Properties predicted by machine learning for real and hypothetical materials (not first-principles results).

Crystal & Theory & Remark & ρ [g/cc] \\
\hline
amorphous Si52K31B17 oxide & ML-r2SCAN+rVV10 & a learned potential made the glass & 2.19 \\
amorphous Zn54In40Si6 oxide & ML-r2SCAN+rVV10 & a learned potential made the glass & 6.00 \\
amorphous Fe62Co29P9 (at.%) & ML-r²SCAN & a learned potential made the glass & 7.73 \\
amorphous Ca0.62B0.24Hf0.14O0.89N0.25 & ML-r2SCAN+rVV10 & a learned potential made the glass & 3.84 \\
amorphous Y7Ge48P15S30 (at.%) & ML-r2SCAN+rVV10 & a learned potential made the glass & 4.10 \\
amorphous Co53Fe16B31 (at.%) & ML-r²SCAN & a learned potential made the glass & 7.84 \\
amorphous Sb55Sn45 oxide & ML-r2SCAN+rVV10 & a learned potential made the glass & 6.12 \\
amorphous Ge23Sb32Se45 (at.%) & ML-r2SCAN+rVV10 & a learned potential made the glass & 5.17 \\
amorphous SnO2–GeO2 (69 mol% SnO2, 31 mol% GeO2) & ML-r2SCAN+rVV10 & a learned potential made the glass & 5.87 \\
amorphous Ga22Ge35Sb17Te26 (at.%) & ML-r2SCAN+rVV10 & a learned potential made the glass & 5.52 \\
amorphous Si70Al14Ge10Li6 oxide & ML-r2SCAN+rVV10 & a learned potential made the glass & 2.46 \\
amorphous Sb14Te76Se10 (at.%) & ML-r2SCAN+rVV10 & a learned potential made the glass & 5.73 \\
amorphous Sn63Si24In13 oxide & ML-r2SCAN+rVV10 & a learned potential made the glass & 5.58 \\
amorphous Ba54Si46 oxide & ML-r2SCAN+rVV10 & a learned potential made the glass & 4.40 \\
amorphous Fe55Cr22B23 (at.%) & ML-r²SCAN & a learned potential made the glass & 7.05 \\
amorphous SiO2–La2O3–Al2O3 (78.8 mol% SiO2, 17 mol% La2O3, 4.2 mol% Al2O3) & ML-r2SCAN+rVV10 & a learned potential made the glass & 3.66 \\